* Be0.6Ta0.4O1.6 on SiGe: ML-r²SCAN with hybrid band edges (remark: a learned potential made the glass; this method failed a lab check) electron barrier 1.55 eV
* ZrCuCd in P4/nmm, no. 129, (001) facet: ML-DFT-r2SCAN work function 3.90 eV